# ML estimates (not first-principles results)

ML-HSE06 with spin-orbit coupling where it matters, averaged at 300 K, over all directions gives Ba<sub>2</sub>Ge (P2/m) a HSE06 mean hole effective mass m<sub>h</sub>* of 0.5 mₑ.